Calculated results with some random noise added

Q: What does approximate HSE06 give for C substituting for O paired with substitutional Y on the Hf sublattice in polar orthorhombic HfO2 (remark: the host may rearrange around C_O–Y_Hf(+3))?
A: The charge transition level (+3/+1) below the conduction band minimum is 3.13 eV.

Q: What does approximate HSE06 give for oxygen in place of one nitrogen atom in beta-Si3N4 (remark: the host may rearrange around O_N(-1); the host may rearrange around O_N(-3); some electrons of O_N(-3) may be the host's own)?
A: The E_C − ε(-1/-3) is 0.58 eV.

Q: What does approximate HSE06 hybrid DFT give for a defect pair of a Sc-on-Si substitution and a vanadium-on-Si substitution in 4H-SiC?
A: The donor ionization energy (0/+1) is 2.85 eV.

Task: estimate the approximate HSE06 result for a vacancy of O next to interstitial H in rutile SnO2 (remark: the atom fills the vacancy).
Answer: CBM-referenced depth of ε(+3/+1) 0.75 eV

Task: estimate the approximate HSE06 result for N on O's site next to Si on Ge's site in tetragonal GeO2 (remark: N_O–Si_Ge(+4) has rearranged away from the named sites).
Answer: transition level below conduction band (+4/0) 2.82 eV

Task: estimate the approximate HSE06 result for Al on Y's site in bixbyite Y2O3.
Answer: charge transition level (+2/+1) below the conduction band minimum 5.24 eV